Output of a DFT surrogate for known or invented materials (not calculations).

compound	space group	system	theory	remark	result
CaCoNiN2	I-4m2	-	ML-r2SCAN meta-GGA	-	bulk modulus B 132 GPa
Ba4Nb4P6C6O17	Cm	-	ML-r2SCAN meta-GGA	-	high-frequency dielectric constant 4.75
iridium	Fm-3m	dilute limit of Zn doping	ML-r2SCAN meta-GGA	-	solution energy relative to the elemental solute -0.20 eV
amorphous Hf46N40Li14 oxide	-	-	ML-r²SCAN+rVV10	a learned potential made the glass	elastic modulus (E) 91 GPa
bismuth tungsten sulfide BiW₆S₈	R-3	-	ML-r²SCAN+rVV10	-	enthalpy of formation -0.58 eV per atom
intermetallic Ca₆Ir₂Au	Immm	-	ML-r2SCAN meta-GGA	-	plasma frequency ω_p 2.23 eV
scandium niobium germanide ScNbGe₂	Pmn2₁	(100) surface plane	ML-r2SCAN meta-GGA	-	surface formation energy 1.41 J/m2
intermetallic AgAu₄Zn₃	P4/mmm	(110) surface plane	ML-r2SCAN meta-GGA	-	surface formation energy 0.90 J/m2
amorphous Si46Al37Ga17 oxide	-	-	ML-r²SCAN+rVV10	a learned potential made the glass	energy of formation ΔE_f -2.85 eV per atom
lanthanum yttrium oxide La₃YO₆	R-3	-	ML-r²SCAN, without spin-orbit coupling, over all directions	-	electron band mass 0.59 m_e
perovskite CaSnO₃(001)/C15 HfMo₂(111) interface	-	-	ML-r²SCAN+rVV10	this method failed a lab check	work per unit area to separate the interface into two free surfaces 4.37 J/m2
amorphous Si₀.₈₇Ta₀.₁₃O₁.₄₃N₀.₄₃	-	-	ML-r²SCAN+rVV10	a learned potential made the glass	elastic modulus (E) 99 GPa
film of hexagonal Zn(0001) on hexagonal SrAs(10-10)	-	-	ML-r²SCAN+rVV10 with HSE06 band edges	this method failed a lab check	Φ_Bn -0.03 eV
cesium lanthanum beryllium fluoride CsLaBeF₆	P2₁/m	-	ML-r2SCAN meta-GGA	-	electron band mass 31 m_e
Pt(001)/Y₂SiO₅(−111) (X2 oxyorthosilicate type)	-	-	ML-r²SCAN+rVV10 with HSE06 band edges	-	Φ_Bn 3.81 eV
LaPd3 on ZnO(10-10)	-	-	ML-r²SCAN with HSE06 band edges	this method failed a lab check	Φ_Bn -0.31 eV